Machine-learning estimates for materials that may not exist

Ni$_6$SiTeSe in I4mm, No. 107
functional: ML-HSE06 hybrid DFT
predicted E$_{gap}$: 0.0 eV

NaLaIn4I8 in I-4
functional: ML-r2SCAN meta-GGA
electron effective mass: 3 m_e

amorphous SiO$_2$/HfO$_2$ interface modified by an oxide layer of 75 at.% Mg and 25 at.% Te on a cation basis
functional: ML-r2SCAN meta-GGA
remark: a learned potential made the glass; this method failed a lab check; the HfO2 is largely crystalline
ΔV$_T$: -0.40 V

InSn2Re4 in Cmmm
functional: ML-r2SCAN+rVV10, from the Fermi surface
directionally averaged Drude plasma energy: 3.7 eV

AuZrGe in Pnma, No. 62, (001)-oriented surface
functional: ML-RPBE
oxygen adsorption energy calculated with the RPBE functional: -1.0 eV

Ba$_2$SeO in P$\bar{4}$m2, No. 115, Se$_{Ba}$
functional: ML-HSE06 hybrid DFT
remark: further charges may be stable
E(+/0) - E$_{VBM}$: 0.8 eV

NbCaBaKO$_5$ in P4/nmm, No. 129, (211)-oriented surface
functional: ML-r2SCAN meta-GGA
surface energy γ: 0.8 J m-2

Ca3Al2O6 in P21, O vacancy
functional: ML-HSE06 hybrid DFT
remark: further charges may be stable
E(+/0) - E$_{VBM}$: 3.8 eV